Machine-learning estimates, not calculations

rhombohedral LaAlO3 (R-3c), In on La's site next to Ti on La's site by ML-predicted HSE06 (remark: shallow levels aren't counted) => charge-state transition level (+1/+2) referenced to the VBM 0.13 eV